BaCaGeS4 in P2_1/m, (001) facet, from the bulk band edges
functional: ML-r2SCAN+rVV10
ionization energy: 3.89 eV

BeSiAsP in I2_12_12_1, (001) facet, from the bulk band edges
functional: ML-r2SCAN
ionization energy: 5.73 eV

BaNiO2 in Cmcm, (100) facet, from the bulk band edges
functional: ML-HSE06
ionization energy: 3.80 eV

Sn2SiSe4 in P21/c, (010) surface, from the bulk band edges
functional: ML-r2SCAN+rVV10
ionization energy: 5.39 eV

Sr4Al2O6(O2) in P1, (10-4) facet, from the bulk band edges
functional: ML-r2SCAN
ionization energy: 5.00 eV

YCuO2 in P4/m, (211) surface, from the bulk band edges
functional: ML-r2SCAN
ionization energy: 4.72 eV

CaS2O7 in P-1, (001) facet, from the bulk band edges
functional: ML-r2SCAN
ionization energy: 8.95 eV

Ga4NbO8 in C2/m, (001) facet, from the bulk band edges
functional: ML-r2SCAN
ionization energy: 5.12 eV

RbBi2Br7 in P-1, (011) facet, from the bulk band edges
functional: ML-HSE06
ionization energy: 7.33 eV

Ba4DyLu2GaO13 in P312, (2-1-12) surface, from the bulk band edges
functional: ML-r2SCAN+U
remark: 4f levels left out
ionization energy: 4.68 eV

Li6BaCd2O6 in Pna21, (320) surface, from the bulk band edges
functional: ML-r2SCAN
ionization energy: 4.31 eV

LiLuO2 in R-3m, (10-17) facet, from the bulk band edges
functional: ML-HSE06
ionization energy: 5.77 eV